Estimated by a model fitted to DFT

| compound | symmetry | case | functional | remark | +4/+3 level below the conduction band minimum [eV] |
|---|---|---|---|---|---|
| h-BN | P63/mmc | Ge on B's site next to W on B's site | surrogate HSE06 | shallow levels aren't counted | 5.54 |